These calculated values have been blurred a little, so none is exact

When Mg migration by the vacancy mechanism in Al2O3 (R-3c) (corundum, on Al's site, paired with a vacancy of Al, charge -4) is calculated with approximate r2SCAN (remark: 1 of the search's elastic bands or relaxations gave no result, which could hide a lower path; The guest and the vacancy have formal charges of one sign, so they may repel, and be kept together only by the definition), the kinetic barrier to long-range diffusion (within the (0 0 1) plane) is 2.6 eV.

We ran approximate r2SCAN on migration of interstitial Pd in Ga2O3 (C2/m) (β-phase, charge 0) and found that its migration barrier (along [0 1 0]) is 0.56 eV.